Calculated results with some random noise added

{"formula": "polar orthorhombic hafnium(IV) oxide", "sg": "#29", "case": "Ti substituting for Hf complexed with Mg substituting for Hf", "xc": "approximate HSE06", "transition level above valence band (-2/-3) [eV]": 3.99}